These calculated values have been blurred a little, so none is exact

α-quartz SiO2, nearest-neighbor pair of Hf replacing a Si atom and a C_O substitution | approximate HSE06 (remark: C_O–Hf_Si(+4) can rearrange into a lower defect; C_O–Hf_Si(+4) has rearranged away from the named sites; C_O–Hf_Si(+4) may not be converged; C_O–Hf_Si(+3) has rearranged away from the named sites; C_O–Hf_Si(+3) may not be converged; the host may rearrange around C_O–Hf_Si(+3); the host may rearrange around C_O–Hf_Si(+4)) | location of ε(+4/+3) above the valence band edge: 0.2 eV
beta-Ga2O3 (C2/m), substitutional carbon on the oxygen sublattice | approximate HSE06 | transition level above valence band (0/-1): 3.77 eV
monoclinic HfO2, complex of the S-on-O substitution and one Ta atom in place of a host Hf atom at nearest-neighbour separation | approximate HSE06 (remark: the host may rearrange around S_O–Ta_Hf(+7); S_O–Ta_Hf(+7) may not be converged; S_O–Ta_Hf(+5) may not be converged; the host may rearrange around S_O–Ta_Hf(+5); a level of S_O–Ta_Hf may be missing) | +7/+5 level relative to the VBM: 0.85 eV
α-Al2O3, Ca in place of one Al atom next to N at an O site | approximate HSE06 (remark: Ca_Al–N_O(+5) may not be converged; Ca_Al–N_O(+4) can rearrange into a lower defect; Ca_Al–N_O(+4) may not be converged; the host may rearrange around Ca_Al–N_O(+4)) | transition level for +5/+4 relative to the VBM: 0.17 eV
rutile GeO2 (P42/mnm), As replacing a Ge atom | approximate HSE06 | thermodynamic +1/-1 level above the valence band: 4.04 eV
bixbyite In2O3, 1NN complex of a single Mg atom replacing In with interstitial F | approximate HSE06 (remark: Mg_In–F_i can rearrange into a lower defect) | -1/-2 level relative to the VBM: 1.79 eV
β-Si3N4, nearest-neighbour pair of Hf occupying one Si site and substitutional B on the Si site | approximate HSE06 | ε(0/-1) referenced to the valence band edge: 0.92 eV
zinc-blende InP (F-43m), complex of substitutional Be on the In sublattice and Cd on the In site | approximate HSE06 (remark: the host may rearrange around Be_In–Cd_In(0)) | position of the 0/-2 level above the VBM: 0.92 eV
hexagonal GaN, calcium atom occupying a gallium site next to substitutional phosphorus on the nitrogen sublattice | approximate HSE06 (remark: Ca_Ga–P_N(+5) can rearrange into a lower defect; Ca_Ga–P_N(+5) may not be converged; Ca_Ga–P_N can rearrange into a lower defect) | transition level above valence band (+5/+1): 0.26 eV
diamond cubic Si (Fd-3m), single C interstitial in the first coordination shell of one P atom in place of a host Si atom | approximate HSE06 | energy of the +1/0 transition above the valence band top: 0.54 eV
Hf0.5Zr0.5O2 in hafnia's polar orthorhombic form, with Hf and Zr in alternate (001) planes, complex of aluminum replacing a zirconium atom and an Y_Zr substitution | approximate HSE06 | thermodynamic charge transition level (0/-2) from the valence band: 1.38 eV
zircon (ZrSiO4), La_Zr-Y_Zr pair | approximate HSE06 | transition level above valence band (-1/-2): 0.67 eV